Surrogate-model predictions

1. polar orthorhombic HfO2, lutetium replacing a hafnium atom next to a silicon atom occupying a hafnium site: ML-HSE06 binding energy (positive if they attract) (Lu_Hf(-1) + Si_Hf(+1) → Lu_Hf–Si_Hf(0)) 0.39 eV